formula, symmetry, method, remark, top optical phonon [cm-1]
Dy2Mn2CrInS8, C2/c, ML-r2SCAN meta-GGA, without LO-TO splitting, 353
PPoI, R3m, ML-HSE06+D3, without LO-TO splitting, 342
AgIO3, P4_2/n, ML-r2SCAN meta-GGA, without LO-TO splitting, 768
LiNdP4N8, Pnma, ML-r2SCAN meta-GGA, without LO-TO splitting, 1263
Ba4CaCu3O9, Pm-3n, ML-r2SCAN meta-GGA, without LO-TO splitting, 636
AcLuO3, Cmc21, ML-r2SCAN meta-GGA, without LO-TO splitting, 612
Ba3Sr3Ge2Se10, Pnc2, ML-r2SCAN+rVV10, without LO-TO splitting, 302
AcCoC, P4_2/mmc, ML-r2SCAN meta-GGA, without LO-TO splitting, 806
RuTi3, I4/mmm, ML-r2SCAN meta-GGA, without LO-TO splitting, 280
LiLa2SbO6, P21/c, ML-r2SCANh, without LO-TO splitting, 672
Na2MgHfO4, C2/m, ML-HSE06+D3, without LO-TO splitting, 652
CaCu2TiO4, P2/c, ML-r2SCAN meta-GGA, without LO-TO splitting, 734